Properties predicted by machine learning for known or invented materials (not first-principles results)

| Crystal | Space group | Case | Functional | Remark | Result |
|---|---|---|---|---|---|
| Tl(0001)/orthorhombic perovskite-structured NaTaO₃(001) | - | - | ML-r2SCAN+rVV10 with HSE06 band edges | - | electron barrier 0.10 eV |
| strontium telluride (SrTe₂) | Im-3 | - | ML-r2SCAN, quasi-harmonic to first order | - | mean linear thermal expansion at 300 K by r2SCAN 14.9 10⁻⁶/K |
| ZnAuAl intermetallic | P-62m | Au_Al–Al_Au double antisite, charge: 0 | ML-r²SCAN | - | energy to exchange two nearby atoms 0.77 eV |
| amorphous Zr68Ti20Fe12 oxide | - | - | ML-r2SCAN+rVV10 | a learned potential made the glass | formation energy -3.46 eV/atom |
| strontium magnesium ruthenium oxide (SrMgRuO₆) | P-31c | - | ML-r²SCAN | - | predicted band gap 0.70 eV |
| yttrium niobium oxide (YNb₃O₉) | C2/m | - | ML-HSE | - | electronic permittivity 4.59 |
| ZrPd₂In₂ intermetallic | Pmmn | (011) surface plane | ML-r2SCAN+rVV10 | - | work function 4.32 eV |
| ZnV₂O₆(10-1) (C2/m)/AlF₃(10-14) (R-3c) | - | - | ML-r2SCAN+rVV10 with HSE06 band edges | - | valence offset (film less substrate) 3.27 eV |
| Si₂₅.₇Al₇.₂Ta₁.₄O₆₅.₇ glass | - | - | ML-r²SCAN | a learned potential made the glass | formation energy -2.94 eV/atom |
| copper-nickel-phosphorus glass (66 at.% Cu, 24 at.% Ni and 10 at.% P) | - | - | ML-r²SCAN | a learned potential made the glass; the modulus is about 15% above a fully relaxed glass's | Young's modulus 94 GPa |
| amorphous SiO₂/HfO₂ interface modified by an oxide layer of 75 at.% Po and 25 at.% Sr on a cation basis | - | - | ML-r²SCAN | a learned potential made the glass; this method failed a lab check; the HfO2 is largely crystalline | threshold shift -0.943 V |
| GaFeBe intermetallic | Pnma | (210) surface plane | ML-RPBE | - | adsorption energy of CO by RPBE -1.39 eV |